Calculated results with some random noise added

approximate r2SCAN run on cubic BN, Cr in interstitial configuration [+2], unpaired electrons: 2 finished: migration barrier (in all three dimensions) = 2.25 eV